Calculated results with some random noise added

Calculations on Ge on La's site next to N on O's site in hexagonal La2O3 (P-3m1) with approximate HSE06 (remark: the host may rearrange around N_O(+1)) yield an Eb ((Ge_{La}–N_{O})²⁺ formed from Ge_{La}⁺ + N_{O}⁺, positive if bound) of 0.99 eV.
Calculations on Ca on Al's site next to Ge on Al's site in alpha-Al2O3 (R-3c) with approximate HSE06 yield an Eb ((Ca_{Al}–Ge_{Al})²⁻ formed from Ca_{Al}⁻ + Ge_{Al}⁻, positive if bound) of -0.65 eV.
With approximate HSE06, we obtain for the F interstitial paired with F incorporated on the O sublattice (F_{i}–F_{O}) in α-quartz silicon dioxide (P3221, trigonal) (remark: F_i can rearrange into a lower defect) an Eb (EF at the CBM, positive if bound) of -0.95 eV.
With approximate HSE06, we obtain for Ti on Al's site next to interstitial H in wurtzite AlN (P63mc) an Eb (EF at the VBM, positive if bound) of -0.55 eV.
With approximate HSE06, we obtain for Te incorporated on the Sb sublattice paired with Be incorporated on the Ga sublattice (Te_{Sb}–Be_{Ga}) in GaSb (gallium(III) antimonide) an Eb ((Be_{Ga}–Te_{Sb})⁰ formed from Be_{Ga}⁻ + Te_{Sb}⁺, positive if bound) of 0.02 eV.
Calculations on the H interstitial paired with B incorporated on the Si sublattice (H_{i}–B_{Si}) in sinoite (disilicon dinitride oxide) with approximate HSE06 (remark: B_Si–H_i(-2) is lower with its parts further apart) yield an Eb ((B_{Si}–H_{i})²⁻ formed from B_{Si}⁻ + H_{i}⁻, positive if bound) of -1.36 eV.
Calculations on the H interstitial paired with Al incorporated on the Y sublattice (H_{i}–Al_{Y}) in C-type yttrium(III) oxide with approximate HSE06 yield an Eb (Fermi level at the host's own trapped hole's level, positive if bound) of -0.15 eV.
Calculations on a vacant Si site paired with C incorporated on the Si sublattice (Vac_{Si}–C_{Si}) in beta-trisilicon tetranitride with approximate HSE06 (remark: C_Si–v_Si(+1) can rearrange into a lower defect; the host may rearrange around C_Si–v_Si(+1); C_Si–v_Si can rearrange into a lower defect; v_Si can rearrange into a lower defect) yield an Eb ((C_{Si}–Vac_{Si})⁺ formed from C_{Si}⁺ + Vac_{Si}⁰, positive if bound) of 2.57 eV.
Calculations on Al on Si's site next to Ti on Hf's site in HfSiO4 (I41/amd) with approximate HSE06 yield an Eb ((Al_{Si}–Ti_{Hf})³⁻ formed from Al_{Si}⁻ + Ti_{Hf}²⁻, positive if bound) of -0.89 eV.
Calculations on O on C's site next to Ti on Si's site in 4H-SiC (P63mc) with approximate HSE06 yield an Eb ((O_{C}–Ti_{Si})⁰ formed from O_{C}⁰ + Ti_{Si}⁰, positive if bound) of 1.08 eV.
Calculations on Si incorporated on the Ge sublattice paired with N incorporated on the O sublattice (Si_{Ge}–N_{O}) in argutite (germanium oxide) with approximate HSE06 (remark: N_O–Si_Ge(+5) may not be converged; N_O(+5) can rearrange into a lower defect; N_O(+5) may not be converged; the host may rearrange around N_O(+5)) yield an Eb ((N_{O}–Si_{Ge})⁵⁺ formed from N_{O}⁵⁺ + Si_{Ge}⁰, positive if bound) of 1.9 eV.
Calculations on N on O's site next to a vacancy of Al in rhombohedral LaAlO3 (R-3c) with approximate HSE06 (remark: the host may rearrange around N_O–v_Al(+4); the host may rearrange around v_Al(+1)) yield an Eb ((N_{O}–Vac_{Al})⁴⁺ formed from N_{O}³⁺ + Vac_{Al}⁺, positive if bound) of 7.02 eV.